# Machine-learning estimates for materials that may not exist

We ran ML-DFT (r2SCAN) on tetragonal Zr₃Rh₆Zn₂ intermetallic (I4₁/a) and found that its states at Fermi level is 0.409 per eV per atom.
When Pr3Ga2Sn3 (Cmcm) is calculated with ML-DFT (r2SCAN), the states at Fermi level is 0.336 per eV per atom.